Estimates, from a fitted model

For each compound: ML-estimated lattice part of the thermal conductivity [W/(m K)]; ML-estimated formation enthalpy [eV/atom]; ML-estimated point of fusion [kelvins]
GaAlBi2 | 8.8, -0.04, 705
SiBiSe3 | 1.28, -0.44, 1010
ErNiP | 6.4, -1.2, 1873
FeLa2Te | 2.28, -0.8, 1436
MnNi1.75Sb0.9As0.1 | 2.18, -0.30, 1317
Cu0.01Bi2Te2.38Se0.62 | 0.82, -0.20, 854
Ti0.8Ag0.2S3 | 1.68, -0.9, 929
Eu0.96Ru0.08Fe3.92Sb11.94 | 1.60, -0.21, 1158
YbAu0.2Cu0.8As | 2.43, -0.9, 1455
Cr2.7Sc0.3P4O14 | 9.3, -2.5, 1619
YLiAs2 | 3.03, -1.1, 1486
CuAl3 | 3.78, -0.13, 917
Ga5S8 (C2/m) | 5.3, -1.0, 1351
Mg6Ag3As5 | 1.23, -0.49, 1242
SiSnSe3 | 1.06, -0.50, 932